Estimates for ideal, clean interfaces

Fm-3m Ag(100) on Fm-3m YP(100) | ML-estimated r2SCAN+rVV10 | work of separation per unit area: 1.37 J/m²